* Nb$_6$FeGe$_2$B in P3c1: ML-r²SCAN sound velocity v$_T$ (shear mode) 3.54 km/s
* Sc4HfAgAu2 in R-3m: ML-r²SCAN sound velocity v$_T$ (shear mode) 2.06 km/s
* LaCuAu2Ga2 in P-3m1: ML-r²SCAN sound velocity v$_T$ (shear mode) 1.71 km/s
* Mn-Nb-Zn compound MnNbZn$_{10}$ in I4/mcm: ML-r²SCAN sound velocity v$_T$ (shear mode) 2.60 km/s
* La-Fe-Ni-Co compound La$_2$FeNi$_3$Co$_4$ in R-3m: ML-r²SCAN sound velocity v$_T$ (shear mode) 2.08 km/s
* Rh-Pd compound Rh$_7$Pd$_2$ in P-31m: ML-r²SCAN sound velocity v$_T$ (shear mode) 3.23 km/s
* Hg-Ba-Ir compound HgBa$_2$Ir$_2$ in I4/mmm: ML-r²SCAN sound velocity v$_T$ (shear mode) 1.44 km/s
* Sc-Ni-Al compound ScNiAl in Amm2: ML-r²SCAN sound velocity v$_T$ (shear mode) 3.62 km/s
* Al$_2$B$_2$Mn in I4/mmm: ML-r²SCAN sound velocity v$_T$ (shear mode) 5.60 km/s
* La$_2$Cd$_2$AsPO$_2$ in P4mm: ML-r²SCAN sound velocity v$_T$ (shear mode) 2.46 km/s
* Ca$_2$PdSiO$_6$ in P2$_1$/c: ML-r²SCAN sound velocity v$_T$ (shear mode) 4.53 km/s
* Mg-Mn-Ir-In compound MgMnIr$_4$In$_2$ in P4/mmm: ML-r²SCAN sound velocity v$_T$ (shear mode) 2.51 km/s
* Y$_2$FeRuRh$_4$B$_2$ in P4/mbm: ML-r²SCAN sound velocity v$_T$ (shear mode) 3.25 km/s
* Zr$_4$V$_7$Co$_2$PdAu in P4/mmm: ML-r²SCAN sound velocity v$_T$ (shear mode) 2.77 km/s
* calcium scandium bismuth nitride (Ca$_2$ScBiN) in P4/mmm: ML-r2SCAN+rVV10 sound velocity v$_T$ (shear mode) 3.18 km/s
* K9SmTe6 in I4/m: ML-r2SCAN+rVV10 sound velocity v$_T$ (shear mode) 1.59 km/s
* Ba-Zr-Pt compound BaZr$_2$Pt$_2$ in I4/mmm: ML-r²SCAN sound velocity v$_T$ (shear mode) 1.98 km/s
* Y3Ti5 in Cmmm: ML-r²SCAN sound velocity v$_T$ (shear mode) 2.52 km/s
* zirconium oxide (Zr$_6$O) in P-31m: ML-r²SCAN sound velocity v$_T$ (shear mode) 2.94 km/s
* SrSBr in C2/m: ML-r²SCAN sound velocity v$_T$ (shear mode) 1.82 km/s
* Y-Mg-Pt compound YMg$_2$Pt$_9$ in R-3m: ML-r²SCAN sound velocity v$_T$ (shear mode) 2.12 km/s
* MgHgSb$_3$As$_3$ in F-43m: ML-r²SCAN sound velocity v$_T$ (shear mode) 1.72 km/s
* indium molybdenum chloride (InMo$_6$Cl$_{13}$) in P-1: ML-r2SCAN+U sound velocity v$_T$ (shear mode) 1.40 km/s
* NaCa3Al2H8N7 in P1: ML-r²SCAN sound velocity v$_T$ (shear mode) 3.68 km/s